Bi₂FeO₅(111̄) surface [No. 1]
functional: ML-DFT (r2SCAN)
surface energy: 0.56 J/m²

LaMg₂O₆P(110) surface [No. 63]
functional: ML-DFT (r2SCAN)
surface energy: 0.96 J/m²